Values estimated by a neural network for known or invented materials:

Crystal, Space group, Case, Method, Remark, Result
hexagonal CsMgCl3 (0001), "P6_3/mmc, no. 194", -, ML-r²SCAN+rVV10, -, E_surf 0.21 J m⁻²
glassy Al2O3-HfO2-La2O3 (molar ratio 68.4:29.1:2.6), -, -, ML-r²SCAN, a learned potential made the glass, static dielectric constant ε0 10.9
Nb4FeNi, P4/mcc, (210) surface, ML-r²SCAN, -, electron work function 4.15 eV
orthorhombic BaHfWO6, "Cmmm, no. 65", "Hf vacancy diffusion, ion charge: 2, path: the easiest", ML-r²SCAN on a learned potential's paths, -, migration barrier 2.54 eV